Within ML-r2SCAN+rVV10 with HSE06 band edges, monolayer SnO on Mo(111) (remark: this method failed a lab check) is found to have an electron barrier of 1.82 eV. Within ML-r2SCAN+rVV10 with HSE06 band edges, single-layer BiOBr in contact with Sn (101) (remark: this method failed a lab check) is found to have an electron barrier of -0.35 eV. Within ML-r2SCAN+rVV10 with HSE06 band edges, single-layer Bi₂Se₃ in contact with Pb (100) (remark: this method failed a lab check) is found to have an electron barrier of -0.82 eV. Within ML-r2SCAN+rVV10 with HSE06 band edges, single-layer α-In₂Se₃ (octahedral In down) in contact with Pb (111) (remark: this method failed a lab check) is found to have an electron barrier of -0.53 eV. monolayer GaTe on NbN(100) was studied in ML-r2SCAN+rVV10 with HSE06 band edges (remark: this method failed a lab check), where its electron barrier equals 0.28 eV. Within ML-r2SCAN+rVV10 with HSE06 band edges, single-layer HfS₂ in contact with Y (0001) (remark: this method failed a lab check) is found to have an electron barrier of 0.32 eV. Within ML-r2SCAN+rVV10 with HSE06 band edges, single-layer GaS in contact with graphite (remark: this method failed a lab check) is found to have an electron barrier of 0.99 eV. Within ML-r2SCAN+rVV10 with HSE06 band edges, single-layer PdSe₂ in contact with NiTe₂ (remark: this method failed a lab check) is found to have an electron barrier of 0.92 eV. single-layer Bi₂Se₃ in contact with 1T-TaS₂ was studied in ML-r2SCAN+rVV10 with HSE06 band edges (remark: this method failed a lab check), where its electron barrier equals -0.20 eV. Within ML-r2SCAN+rVV10 with HSE06 band edges, single-layer GaTe in contact with Zr (0001) (remark: this method failed a lab check) is found to have an electron barrier of 0.78 eV. Within ML-r2SCAN+rVV10 with HSE06 band edges, single-layer SnSe₂ in contact with 1T-TaS₂ (remark: this method failed a lab check) is found to have an electron barrier of 0.29 eV. single-layer GeS in contact with Al (110) was studied in ML-r2SCAN+rVV10 with HSE06 band edges (remark: this method failed a lab check), where its electron barrier equals 0.88 eV. Within ML-r2SCAN+rVV10 with HSE06 band edges, single-layer ZrNCl in contact with Hf (0001) (remark: this method failed a lab check) is found to have an electron barrier of -0.25 eV. monolayer MoSSe (S side down) on Cd(0001) was studied in ML-r2SCAN+rVV10 with HSE06 band edges (remark: this method failed a lab check), where its electron barrier equals 0.17 eV. Within ML-r2SCAN+rVV10 with HSE06 band edges, single-layer BiOCl in contact with Ti (101̄0) (remark: this method failed a lab check) is found to have an electron barrier of 0.38 eV. Within ML-r2SCAN+rVV10 with HSE06 band edges, monolayer HfSe2 on Au(110) (remark: this method failed a lab check) is found to have an electron barrier of 0.23 eV. single-layer PtS₂ in contact with Ru (101̄1) was studied in ML-r2SCAN+rVV10 with HSE06 band edges (remark: this method failed a lab check), where its electron barrier equals 1.42 eV. Within ML-r2SCAN+rVV10 with HSE06 band edges, single-layer phosphorene in contact with Y (0001) (remark: this method failed a lab check) is found to have an electron barrier of 0.70 eV. single-layer MoS₂ in contact with Zn (101̄0) was studied in ML-r2SCAN+rVV10 with HSE06 band edges (remark: this method failed a lab check), where its electron barrier equals 0.47 eV. Within ML-r2SCAN+rVV10 with HSE06 band edges, single-layer MoSe₂ in contact with Pt₃Sn (111) (remark: this method failed a lab check) is found to have an electron barrier of 0.82 eV. single-layer α-In₂Se₃ (octahedral In down) in contact with WSi₂ (110) was studied in ML-r2SCAN+rVV10 with HSE06 band edges (remark: this method failed a lab check), where its electron barrier equals -0.48 eV. Within ML-r2SCAN+rVV10 with HSE06 band edges, single-layer MoSi₂N₄ in contact with TaN (110) (remark: this method failed a lab check) is found to have an electron barrier of -0.01 eV. single-layer ZrS₂ in contact with Ga (010) was studied in ML-r2SCAN+rVV10 with HSE06 band edges (remark: this method failed a lab check), where its electron barrier equals 0.37 eV. Within ML-r2SCAN+rVV10 with HSE06 band edges, single-layer GaTe in contact with IrTe₂ (remark: this method failed a lab check) is found to have an electron barrier of 1.06 eV.